Machine-learning estimates, not calculations

| Formula | Symmetry | System | Method | Migration barrier [eV] |
|---|---|---|---|---|
| TaC | Fm-3m | Te migration by the vacancy mechanism, rock-salt, on Ta's site, paired with a vacancy of Ta | ML-estimated r2SCAN | 5.26 |
| MgO | Fm-3m | Cu migration by the interstitial mechanism, rock-salt, charge 0 | ML-HSE06 | 0.46 |
| Cu2O | Pn-3m | Ba migration by the interstitial mechanism, cuprite, charge +2 | surrogate r2SCAN | 0.52 |
| LaAlO3 | R-3c | Sn migration by the interstitial mechanism, rhombohedral, charge 0 | estimated HSE06 | 1 |
| 4H-silicon carbide | P6_3mc | Cu interstitial migration, singly negative | surrogate r2SCAN | 1.5 |
| wurtzite beryllium oxide | P6_3mc | Zr interstitial migration, net charge +4 | ML-predicted HSE06 | 2.78 |
| zincblende zinc selenide | F-43m | Hf interstitial migration, doubly positive | ML-estimated r2SCAN | 1.47 |
| diamond-cubic germanium | Fd-3m | P interstitial migration, triply positive | estimated HSE06 | 1.27 |
| zincblende gallium phosphide | F-43m | Mo interstitial migration, net charge 0 | ML-r2SCAN | 1.33 |
| θ-aluminum oxide | C2/m | Au interstitial migration, triply positive | ML-r2SCAN | 1.16 |
| WC-type tantalum nitride | P-6m2 | V_N-mediated Re_N diffusion | ML-predicted r2SCAN | 4.86 |
| polar orthorhombic hafnia | Pca2_1 | V_Hf-mediated Y_Hf diffusion, net charge -5 | ML-r2SCAN | 2.88 |
| C | Fd-3m | Sb migration by the interstitial mechanism, diamond-cubic, charge +1 | ML-predicted HSE06 | 5.82 |
| wurtzite aluminum nitride | P6_3mc | vanadium interstitial migration, triply positive | surrogate r2SCAN | 2.24 |
| bixbyite indium(III) oxide | Ia-3 | Mo interstitial migration, doubly positive | surrogate HSE06 | 1.88 |
| zircon-type hafnium silicate | I4_1/amd | Mn interstitial migration, net charge 0 | ML-r2SCAN | 0.55 |
| ordered crystalline IGZO | P2/m | Ti interstitial migration, triply positive | surrogate r2SCAN | 1.35 |
| AlAs | F-43m | La migration by the interstitial mechanism, zinc-blende, charge +3 | estimated HSE06 | 1.63 |
| fluorite-type cobalt disilicide | Fm-3m | V_Si-mediated C_Si diffusion | ML-predicted r2SCAN | 1.86 |
| bulk 2H-tungsten diselenide | P6_3/mmc | Ga interstitial migration, singly positive | estimated r2SCAN | 1.39 |
| rutile titanium dioxide | P4_2/mnm | Cr interstitial migration, singly positive | estimated r2SCAN | 1.24 |
| diamond-cubic silicon | Fd-3m | V_Si-mediated Ba_Si diffusion, net charge 0 | ML-predicted r2SCAN | 2.48 |
| zincblende indium phosphide | F-43m | Hf interstitial migration, net charge 0 | ML-estimated HSE06 | 1.35 |
| BAs | F-43m | La migration by the interstitial mechanism, zinc-blende, charge +3 | ML-estimated r2SCAN | 2.35 |